## melt-quenched amorphous Hf-Al-La-O-N (cation ratio Hf:Al:La = 70:17:13, N/(N+O) = 0.5)
ML-r2SCAN+rVV10 results
remark: a learned potential made the glass
elastic modulus (E): 146 GPa